ML estimates for possibly hypothetical materials (not simulated directly)

Compound & Space group & Functional & Fermi-level density of states [per eV per atom] \\
\hline
SrYNi$_{2}$As$_{2}$ & P-3m1 & ML-r²SCAN & 0.291 \\
YNi$_{5}$Si$_{3}$ & C2/m & ML-r²SCAN & 0.480 \\